triclinic Ga7AlO12 (No. 2), S_{Al} center, in the growth that favours it most by ML-r2SCAN with HSE06 band edges (remark: further charges may be stable) -> formation energy with Fermi level in mid gap 2.18 eV
rhombohedral K2Ca(SeO3)2 (No. 148) by ML-r2SCAN+rVV10 (remark: without LO-TO splitting) -> top optical phonon 826 cm⁻¹
monoclinic Ce3TeBrCl2F2 (No. 9) by ML-HSE06+D3 -> energy of formation -2.89 eV per atom
tetragonal Th6Cd7 (No. 82), (110) surface plane by ML-r2SCAN+rVV10 -> surface energy 1.24 J/m²
Ca0.5Ba0.5TiO3/KSbO3 interface, strained to PbSnO3 (001) by an ML model of a dielectric-dependent hybrid+SOC (remark: this method failed a lab check) -> electron barrier from the first layer into the second -2.32 eV
tetragonal MgSnN2 (No. 122), temperature: 300 by ML-r2SCAN+rVV10 -> mean lattice thermal conductivity with one isotope of each element at 300 K by the Boltzmann equation in r2SCAN 58 W/(m K)
triclinic NiSi2O5 (No. 2) by ML-r2SCAN+U -> estimated band gap 3.67 eV
tetragonal Ba3Mn2S7 (No. 139) by ML-r2SCAN -> estimated band gap 0.00 eV
cubic CdS(110) on orthorhombic Ru2Si(010) by ML-r2SCAN+rVV10 (remark: this method failed a lab check) -> work of separation 1.85 J/m²
rhombohedral Na3CuSe2 (No. 167) by ML-r2SCAN -> mean lattice thermal conductivity with one isotope of each element at 300 K by the Boltzmann equation in r2SCAN 1.79 W/(m K)
cubic Sc3Ga5O12 (No. 230), Co_{Sc} center, in the growth that favours it most by ML-r2SCAN with HSE06 band edges (remark: further charges may be stable) -> formation energy with Fermi level in mid gap 1.08 eV
tetragonal Ga2PAs (No. 115), As_{i} diffusion, path: the easiest by ML-HSE06 on a learned potential's paths -> migration barrier 0.75 eV